Learned estimates of DFT results (not first-principles results):

We ran ML-r²SCAN+rVV10 with HSE06 band edges on a tetragonal LaCuOSe(100)/orthorhombic CsCuO(110) heterostructure and found that its conduction offset (film less substrate) is 0.32 eV.

When a neutral Va_O center in Si₂BAsO₈ in P4̄, No. 81 (in the oxygen-rich limit) is calculated with ML-r²SCAN, the change of net moment is 0.00 μB.

When Co₂CuAg in P2₁/m, No. 11 is calculated with ML-r²SCAN, the daylight through a 10 nm film is 25.2 %.

When Ba₃Nd₂UO₉ in P3̄m1, No. 164 is calculated with ML-r²SCAN, the hole mass (in the ab plane) is 1.86 m_e.

We ran ML-r²SCAN on Ba₃PbHf₂O₉ in P3̄m1, No. 164 and found that its hole mass (in the ab plane) is 1.79 m_e.

We ran ML-PBEsol on Pt₃Ge₂ in Pnma, No. 62 and found that its density is 15.3 g/cm³.

We ran ML-r²SCAN+rVV10 with HSE06 band edges on a Va_In center in ScInS₃ in Cmc2₁, No. 36 (at the defect's most favorable μ limit) (remark: further charges may be stable) and found that its formation energy with Fermi level at valence band top (charge +2) is 1.06 eV.

When K₈Ni₃O₈ in C2/m, No. 12 is calculated with ML-HSE06, the predicted least direct gap is 2.94 eV.

We ran ML-r²SCAN on Ga₄Ru₃ in C2, No. 5 and found that its cohesive energy is 4.59 eV/atom.

We ran ML-r²SCAN on InTaS₂ in P6₃/mmc, No. 194 and found that its highest plasma frequency is 4.10 eV.

When Nb₄Co₄Ge₇ in I4/mmm, No. 139 is calculated with ML-r²SCAN, the mean interband ε2 from 800 to 2500 nm is 40.4.

We ran ML-r²SCAN on SmNiZn2 in Cmcm and found that its mean sound speed is 2.22 km/s.